# Machine-learning estimates (not simulated directly)

We ran ML-r2SCAN meta-GGA on Si–Al–O–N glass (27 at.% Si, 11 at.% Al, 45.3 at.% O and 16.8 at.% N) (remark: a learned potential made the glass) and found that its energy of formation is -2.4 eV atom⁻¹.

When the beryllium–aluminum anti-site defect pair in intermetallic V2AlBe16 [R3m, rhombohedral] (charge: 0) is calculated with ML-r2SCAN meta-GGA, the formation energy of a close antisite pair is 0.2 eV.

We ran ML-GW (G0W0@r2SCAN) on lead selenide (PbSe2) [I-42d, tetragonal] and found that its predicted bandgap is 1.2 eV.

We ran ML-r2SCAN+rVV10 on Ba2InNbO6 [P4mm] and found that its predicted bandgap is 3.4 eV.

When YB7Cr8Ir8O48 [Cmm2] is calculated with ML-r2SCAN+U, the bulk modulus is 228 GPa.

We ran ML-r2SCAN meta-GGA on Ba–Te–O glass (21.5 at.% Ba, 19 at.% Te and 59.5 at.% O) (remark: a learned potential made the glass) and found that its low-frequency dielectric constant is 13.

When β-Al0.5In0.25Ga1.25O3/β-Al0.75Ga1.25O3 on β-Sc2O3(010) is calculated with an ML model of a dielectric-dependent hybrid+SOC (remark: this method failed a lab check), the electron barrier from β-Al0.5In0.25Ga1.25O3 into β-Al0.75Ga1.25O3 is 0.5 eV.

We ran ML-r2SCAN+rVV10 with HSE06 band edges on CaZrO3(010) [Pnma] with a ScAl3(110) [Pm-3m] overlayer, fit 2 (remark: this method failed a lab check) and found that its electron Schottky barrier is 1.3 eV.